A fitted model's guesses for materials that may not exist:

[ML-r2SCAN] double perovskite calcium orthotellurate, calcium–tellurium anti-site defect pair, charge: 0: defect formation energy E_form of a closely spaced antisite pair = 5.81 eV
[ML-r2SCAN] Ba3Cs2NiP8 (space group Fm-3m): electronic contribution to the dielectric constant from r2SCAN = 8.9